Compound  Symmetry  System  Functional  Workfunction [eV]
K3Mn2O8(010) surface  P2_1  -  ML-DFT-r2SCAN  4.9
PtCu3Ni  Pm-3m  (110) surface  ML-DFT-r2SCAN  4.7
Ga2Pt3Sn2(001) surface  Immm  -  ML-DFT-r2SCAN  4.4
Nb3Ni4Se8  Amm2  (010) surface  ML-r2SCAN+rVV10  5.2
ThRh2H6  P6/mmm  (11-24) surface  ML-DFT-r2SCAN  3.8
Mn4GaFe4SiGePd  C2/m  (010) surface  ML-DFT-r2SCAN  4.4
CuNi14Rh(102) surface  Amm2  -  ML-DFT-r2SCAN  4.8
Ga3Nb2Zn9(10-10) surface  P-3m1  -  ML-DFT-r2SCAN  4.3